{"compound": "non-crystalline zirconium titanium yttrium oxide (Zr0.44Ti0.4Y0.16O1.92)", "method": "ML-r2SCAN+rVV10", "remark": "a learned potential made the glass", "gravimetric density [g/cm3]": 4.9}
{"compound": "non-crystalline Zr-Si-O (cation ratio Zr:Si = 67:33)", "method": "ML-r2SCAN+rVV10", "remark": "a learned potential made the glass", "gravimetric density [g/cm3]": 4.4}
{"compound": "amorphous Si75Ba13Al12 oxynitride with 87% N", "method": "ML-r2SCAN+rVV10", "remark": "a learned potential made the glass", "gravimetric density [g/cm3]": 3.5}
{"compound": "amorphous Ni90La10 oxide", "method": "ML-r2SCAN+rVV10", "remark": "a learned potential made the glass", "gravimetric density [g/cm3]": 6.0}
{"compound": "non-crystalline YHfSiON (22.4 at.% Y, 12.9 at.% Hf, 6.2 at.% Si, 32.2 at.% O and 26.3 at.% N)", "method": "ML-r2SCAN+rVV10", "remark": "a learned potential made the glass", "gravimetric density [g/cm3]": 6.4}
{"compound": "amorphous Cu44Si21Se35", "method": "ML-r2SCAN+rVV10", "remark": "a learned potential made the glass", "gravimetric density [g/cm3]": 5.1}
{"compound": "amorphous Zr72Mo28 oxide", "method": "ML-r2SCAN+rVV10", "remark": "a learned potential made the glass", "gravimetric density [g/cm3]": 5.5}
{"compound": "non-crystalline zirconium niobium hafnium oxide (Zr0.35Nb0.33Hf0.32O2.165)", "method": "ML-r2SCAN+rVV10", "remark": "a learned potential made the glass", "gravimetric density [g/cm3]": 6.3}
{"compound": "non-crystalline Si-P-As (43 at.% P and 9 at.% As, balance Si)", "method": "ML-r2SCAN+rVV10", "remark": "a learned potential made the glass", "gravimetric density [g/cm3]": 3.1}
{"compound": "non-crystalline Se-Sb-Ga (35 at.% Sb and 14 at.% Ga, balance Se)", "method": "ML-r2SCAN+rVV10", "remark": "a learned potential made the glass", "gravimetric density [g/cm3]": 5.2}
{"compound": "amorphous Ta65B20Hf15 oxide", "method": "ML-r2SCAN+rVV10", "remark": "a learned potential made the glass", "gravimetric density [g/cm3]": 6.9}
{"compound": "amorphous Si54Ag20Zr14Al12 oxide", "method": "ML-r2SCAN+rVV10", "remark": "a learned potential made the glass", "gravimetric density [g/cm3]": 3.5}